Estimates for ideal, clean interfaces

Task: estimate the surrogate r2SCAN+rVV10 result for the cubic MgSc2S4(110)/cubic K2Se(110) interface.
Answer: W_sep 0.84 J m⁻²

Task: estimate the surrogate r2SCAN+rVV10 result for the hexagonal Na3Sb(0001)/trigonal Mg3Sb2(0001) interface.
Answer: W_sep 0.79 J m⁻²

Task: estimate the surrogate r2SCAN+rVV10 result for the monoclinic HfZrO4(102) [ferroelectric hafnia (210)]/hexagonal GaN(11-20) interface.
Answer: W_sep 1.64 J m⁻²

Task: estimate the surrogate r2SCAN+rVV10 result for the cubic Ir(111)/cubic AlP(110) interface (remark: this method failed a lab check: work of separation).
Answer: W_sep 3.21 J m⁻²